A substitutional Se impurity at the Br site in Ruddlesden–Popper Cs$_3$Pb$_2$Br$_7$ was studied in ML-HSE06 (remark: further charges may be stable), where its trap level E$_t$ − E$_v$ (1+/0) equals 0.12 eV. an amorphous SiO$_2$/HfO$_2$ stack with an oxide layer whose cations are 50% barium and 50% vanadium was studied in ML-r2SCAN (remark: a learned potential made the glass; this method failed a lab check; the HfO2 is largely crystalline), where its Vth change equals -0.775 V. A Si antisite on the Ge site in trigonal Ge$_5$Si$_7$As$_2$ (No. 156) (growth conditions giving the lowest defect formation energy) was studied in ML-r2SCAN with HSE06 band edges (remark: further charges may be stable), where its defect formation energy with E$_F$ halfway between the VBM and CBM equals -0.03 eV. Within ML-r2SCAN, the orthorhombic Th$_2$RuAl$_3$ (112) surface (No. 44) is found to have a surface formation energy of 1.31 J/m².